Properties predicted by machine learning for real and hypothetical materials:

We ran ML-r²SCAN on a TiNb$_{4}$C$_{4}$(001) slab [I4/m] and found that its work function is 3.7 eV.

We ran ML-r²SCAN on a Tl$_{6}$B$_{2}$O(110) slab [Fm-3m] and found that its work function is 3.6 eV.

We ran ML-r²SCAN on a NiZnBi(210) slab [F-43m] and found that its work function is 4.3 eV.

When an YScCTe(11-22) slab [P-6m2] is calculated with ML-rev-vdW-DF2, the work function is 3.5 eV.

When the (103) surface of SiCo2Bi2 [P4/nmm] is calculated with ML-r²SCAN, the work function is 4.2 eV.

When a SrTi$_{2}$Bi(0001) slab [P6$_{3}$/mmc] is calculated with ML-r²SCAN, the work function is 2.6 eV.

When a Ti$_{2}$Cu$_{2}$Sb$_{3}$(10-10) slab [P6$_{3}$/mmc] is calculated with ML-r²SCAN, the work function is 4.6 eV.

We ran ML-r²SCAN on a TiRhPtAl(111) slab [I-4m2] and found that its work function is 4.3 eV.

When the (110) surface of TiVSi2As2 [P4mm] is calculated with ML-r²SCAN, the work function is 4.4 eV.

When a HfV$_{2}$Mn$_{3}$(100) slab [P4/mmm] is calculated with ML-r²SCAN, the work function is 3.7 eV.

When the (001) surface of YGeBi [Cmcm] is calculated with ML-r2SCAN+rVV10, the work function is 4.2 eV.

We ran ML-PBEsol on an Y$_{4}$SiSeS$_{2}$(001) slab [P2/m] and found that its work function is 3.6 eV.

When a CsMgHg$_{3}$(110) slab [Pm-3m] is calculated with ML-r²SCAN, the work function is 2.9 eV.

We ran ML-r²SCAN on an ordered Zr$_{0.125}$Ti$_{2.875}$ZnN(110) slab [Fd-3m] and found that its work function is 3.7 eV.

When a TaMn$_{4}$Ga(0001) slab [P6$_{3}$mc] is calculated with ML-PBEsol, the work function is 4.6 eV.

When a CaZr$_{2}$As$_{2}$(10-11) slab [R-3m] is calculated with ML-r²SCAN, the work function is 3.2 eV.